Estimates for ideal, clean interfaces

Calculations on a film of Bi$_2$O$_2$Se(112) on AlInN$_2$(010) [wurtzite (10-10)] with ML-r2SCAN+rVV10 yield an ideal work of separation of 1.8 J/m2.

Calculations on Nb(110) on W-terminated WC(0001) with ML-r2SCAN+rVV10 (remark: this method has passed no lab check, and failed one on pairs that react) yield an ideal work of separation of 5.16 J/m2.